Cu (space group Fm-3m), dilute Co solute by ML-r²SCAN → heat of solution from its element 0.5 eV
amorphous Si13As6Se81 by ML-r²SCAN (remark: a learned potential made the glass) → static dielectric constant 7.4
interface of SrₓPb₁₋ₓHfO₃ (x = 0.5) with LaScO₃, coherently strained to (001)-oriented SrZr₀.₅Ti₀.₅O₃ by an ML model of a dielectric-dependent hybrid + SOC (remark: this method failed a lab check) → electron barrier from the first layer into the second 1.4 eV
AlP₃₄H₃₀O₁₀ (space group P2₁) by ML-r2SCAN+rVV10 → hole mass 7 m_e
Cs₄Ga₂GeSeS₈ (space group Cmc2₁) by ML-HSE → predicted band gap 2.8 eV
HoAsO₄ (space group I4₁/amd), Ce_{Ho} defect by ML-HSE (remark: further charges may be stable; 4f levels left out) → transition level above valence band (+1/0) 2.7 eV
CdMoTeO₆ (space group P4̄2₁m), (102) slab by ML-r2SCAN+rVV10 → ionization potential 7.4 eV
Tl₃UPu₂S₆ (space group Imm2) by ML-HSE → predicted band gap 1.2 eV
Fm3̄m KI(100) deposited on Fm3̄m BaO(100) by ML-r2SCAN+rVV10 (remark: this method failed a lab check) → work of separation 0.3 J/m²
Ca₅V₂O₁₀ (space group P2₁/c) by ML-r2SCAN+U (remark: without LO-TO splitting) → top optical phonon 916 cm⁻¹
Ca14Cu2SCl14O19 (space group P2) by ML-HSE → predicted band gap 2.8 eV
Ca₂Th₂ZnSiP₆ (space group C2/m) by ML-r²SCAN → hole mass 0.9 m_e
LiNbCu₂Mo₂O₁₁ (space group P222₁) by ML-r2SCAN and HSE06 → electronic permittivity 4.2
CaYSn4B2Ru4 (space group P4/mmm) by ML-r²SCAN → plasma frequency 3.0 eV
PbTi₃(As₂O₇)₄ (space group R3) by ML-r2SCAN+U+rVV10 → energy of formation -1.7 eV per atom
Co₂CuGe₃ (space group P6₃cm) by ML-r²SCAN → shear modulus 68 GPa
MnFe₃Si₁₂B₄ (space group Pnnm), boron diffusion via vacancies, path: the easiest by ML-r2SCAN on a learned potential's paths → migration barrier 2.5 eV
MgHgHf₂As₂ (space group P6₃/mmc), (101̄4) slab by ML-r²SCAN → work function 4.0 eV
MgZnSe₂ (space group Pmn2₁), H_{Se} defect by an ML model of the study of a defect (r2SCAN+rVV10, against HSE06's band edges) (remark: further charges may be stable) → defect's formation energy in mid-gap, under the growth that favours it 1.9 eV
SnTa₂O₆ (space group P1̄) by ML-r2SCAN+U → mean electron mass 2.1 electron masses
Mo₃Ni (space group Pm3̄n), (211) slab by an ML model of the study of adsorption in HSE06 (starting from r2SCAN+rVV10's structures) → adsorption energy of CO by HSE06 -2.3 eV
Fr₃CsPa₂Te₆ (space group C2/m) by ML-r2SCAN+rVV10 → mean electron mass 16 electron masses
amorphous Si48Al46Ta6 oxide by ML-r²SCAN (remark: a learned potential made the glass) → formation energy -3.0 eV/atom
Bi (space group R3̄m), dilute limit of Ga doping by ML-r2SCAN+rVV10 → heat of solution from its element 0.6 eV